Machine-learning estimates, not calculations

ML-estimated HSE run on 4H-carborundum, Cl_C-Feᵢ associate finished: pairing energy for Fermi level in the middle of the gap (isolated defects minus complex) = -0.23 eV
ML-estimated HSE run on hexagonal La2O3 (P-3m1), N on O's site next to interstitial Fe finished: pairing energy for N_O (q = 0) + Feᵢ (q = +2) ⇌ (N_O-Feᵢ) (q = +2) (isolated defects minus complex) = 0.85 eV
ML-estimated HSE run on zinc-blende gallium monoarsenide, W_Ga-Zn_Ga associate finished: pairing energy for W_Ga (q = 0) + Zn_Ga (q = -1) ⇌ (W_Ga-Zn_Ga) (q = -1) (isolated defects minus complex) = 0.07 eV
estimated HSE run on monoclinic zirconium(IV) oxide, I_O-Oᵢ associate finished: pairing energy for I_O (q = +1) + Oᵢ (q = 0) ⇌ (I_O-Oᵢ) (q = +1) (isolated defects minus complex) = 0.58 eV
ML-predicted HSE run on B4 zinc monoxide, As_O-Mg_Zn associate finished: pairing energy for neutral pair from neutral constituents (isolated defects minus complex) = -0.11 eV
estimated HSE run on wurtzite AlN (P63mc), Fe on Al's site next to Te on N's site finished: pairing energy for neutral pair from neutral constituents (isolated defects minus complex) = 3.29 eV
estimated HSE run on cubic cadmium(II) telluride, Cl_Te-P_Cd associate finished: pairing energy for Cl_Te (q = +1) + P_Cd (q = +1) ⇌ (Cl_Te-P_Cd) (q = +2) (isolated defects minus complex) = 0.22 eV
estimated HSE run on θ-aluminum(III) oxide, K_Al-Niᵢ associate finished: pairing energy for Fermi level in the middle of the gap (isolated defects minus complex) = 2.02 eV
surrogate HSE run on monoclinic hafnium(IV) oxide, B_Hf-V_Hf associate finished: pairing energy for B_Hf (q = -1) + V_Hf (q = -2) ⇌ (B_Hf-V_Hf) (q = -3) (isolated defects minus complex) = 1.06 eV
estimated HSE run on beta-trisilicon tetranitride, Al_Si-Y_Si associate finished: pairing energy for Al_Si (q = 0) + Y_Si (q = +1) ⇌ (Al_Si-Y_Si) (q = +1) (isolated defects minus complex) = 0.51 eV
ML-predicted HSE run on monoclinic gallium sesquioxide, Ta_Ga-Hᵢ associate finished: pairing energy for Ta_Ga (q = +2) + Hᵢ (q = +1) ⇌ (Ta_Ga-Hᵢ) (q = +3) (isolated defects minus complex) = -0.69 eV
ML-HSE run on α-quartz GeO2 (P3121), Mo on Ge's site next to Ta on Ge's site finished: pairing energy for Mo_Ge (q = 0) + Ta_Ge (q = +1) ⇌ (Mo_Ge-Ta_Ge) (q = +1) (isolated defects minus complex) = 0.35 eV